# Predictions of a model fitted to DFT for real and hypothetical materials

We ran ML-DFT (r2SCAN) on Pt2S3 (space group R-3c) and found that its permittivity at 633 nm (ε2) is 15.8.
We ran ML-DFT (r2SCAN) on the lithium palladium telluride LiPd6Te (space group P-1) and found that its permittivity at 633 nm (ε2) is 19.8.
When the lanthanum scandium tungsten carbide LaScW2C3 (space group Cmcm) is calculated with ML-DFT (r2SCAN), the permittivity at 633 nm (ε2) is 14.7.
When Y2Mg2Fe (space group I4/mmm) is calculated with ML-DFT (r2SCAN), the permittivity at 633 nm (ε2) is 18.2.
When intermetallic Mn3Fe4 (space group I4/mmm) is calculated with ML-DFT (r2SCAN), the permittivity at 633 nm (ε2) is 26.1.
When Ac3CuGa2 (space group Immm) is calculated with ML-DFT (r2SCAN), the permittivity at 633 nm (ε2) is 21.0.
We ran ML-DFT (r2SCAN) on intermetallic La2Ru3Pt8Rh8 (space group R-3m) and found that its permittivity at 633 nm (ε2) is 29.2.
We ran ML-DFT (r2SCAN) on intermetallic Sc2CoZn (space group P4/mmm) and found that its permittivity at 633 nm (ε2) is 13.5.
We ran ML-DFT (r2SCAN) on intermetallic CaThHf (space group P4/mmm) and found that its permittivity at 633 nm (ε2) is 21.0.
We ran ML-DFT (r2SCAN) on Ti4RuBi (space group C2/m) and found that its permittivity at 633 nm (ε2) is 26.7.
We ran ML-r²SCAN+rVV10 on intermetallic Sr2AgZn (space group R-3m) and found that its permittivity at 633 nm (ε2) is 5.0.
We ran ML-DFT (r2SCAN) on La6Al9Ga15SiRu2 (space group Ibam) and found that its permittivity at 633 nm (ε2) is 28.7.